Machine-learning estimates, not calculations

{"formula": "KDyS2(10-14) [R-3m]/VFeSb(110) [F-43m] stack", "xc": "ML-r2SCAN+rVV10", "work of separation [J/m²]": 1}
{"formula": "CuS2(110) [Pa-3]/ZrTe3(001) [P2_1/m] stack", "xc": "ML-r2SCAN+rVV10", "work of separation [J/m²]": 0.3}